Calculated results with some random noise added

monoclinic HfO2 [P21/c], N-on-O substitution and an empty O lattice site side by side
functional: approximate HSE06
reaction energy gain for N_O(+2) + v_O(+2) → N_O–v_O(+4): -0.67 eV